Neural-network predictions for possibly hypothetical materials (not simulated directly).

Within ML-r2SCAN on a learned potential's paths, Au vacancy hopping in AuMgCa in Pnma (path: the easiest) is found to have an activation energy for migration of 1.78 eV.
Within ML-r2SCAN+rVV10 on a learned potential's paths, S vacancy hopping in GeS in Pnma (ion charge: -2, path: the easiest) is found to have an activation energy for migration of 0.72 eV.
Within ML-HSE06 on a learned potential's paths, Zn vacancy hopping in Zn4SbPCl2O8 in C2/c (ion charge: 2, path: the easiest) is found to have an activation energy for migration of 0.74 eV.
Ca interstitial migration in Eu4CaO7 in C2/c (ion charge: 2, path: the easiest) was studied in ML-r2SCAN on a learned potential's paths, where its activation energy for migration equals 0.68 eV.
Within ML-r2SCAN on a learned potential's paths, Co vacancy hopping in CoBe2CuO4 in R3m (ion charge: 3, path: the easiest) is found to have an activation energy for migration of 1.77 eV.
Cd migration by the interstitial mechanism in CdO in F-43m (charge: 2, path: the easiest) was studied in ML-HSE06 on a learned potential's paths, where its activation energy for migration equals 0.34 eV.
Within ML-r2SCAN+rVV10 on a learned potential's paths, Te vacancy hopping in ordered Hg0.5Mg0.5Te in P-4m2 (ion charge: -2, path: the easiest) is found to have an activation energy for migration of 0.93 eV.
Within ML-r2SCAN on a learned potential's paths, Cu vacancy hopping in Cu7Fe2 in Pbam (path: the easiest) is found to have an activation energy for migration of 0.63 eV.
Within ML-r2SCAN on a learned potential's paths, Al migration by the vacancy mechanism in YPdPtAl in P-3m1 (path: the easiest) is found to have an activation energy for migration of 1.53 eV.
Within ML-r2SCAN on a learned potential's paths, Y migration by the interstitial mechanism in Y2AlGeSi in Imm2 (path: the easiest) is found to have an activation energy for migration of 0.75 eV.
Within ML-r2SCAN on a learned potential's paths, Pt vacancy hopping in Pt2B in I4/mcm (path: the easiest) is found to have an activation energy for migration of 1.34 eV.
O migration by the interstitial mechanism in Ba2CuZnO4 in P4/mmm (charge: -2, path: the easiest) was studied in ML-HSE06 on a learned potential's paths, where its activation energy for migration equals 1.09 eV.